Crystal	Space group	Method	Result
Ba2PtSnO6	R-3m, No. 166	ML-r2SCAN + spin-orbit coupling	spin splitting ΔEVB 0.0 meV
Ni2Pd6Cu	Fmmm, No. 69	ML-r2SCAN	solar absorptance of an opaque sample 27 %